Compound; Symmetry; Functional; Remark; Result
amorphous SiO2/HfO2 with an oxide layer of 50% C and 50% Gd; -; ML-DFT (r2SCAN); "a learned potential made the glass; this method failed a lab check; the HfO2 is largely crystalline"; ΔV_T -0.480 V
orthorhombic TiTeF₈; P2₁2₁2₁; ML-hybrid DFT (HSE06); -; estimated electronic band gap 5.63 eV
P63mc CdSe(11-20) on Fd-3m C(100); -; ML-r²SCAN+rVV10 with HSE06 band edges; -; valence band offset of CdSe with respect to C -0.21 eV
hexagonal Co₅Ra₂Si₅; P6̄2m; ML-DFT (r2SCAN); -; bulk modulus 78 GPa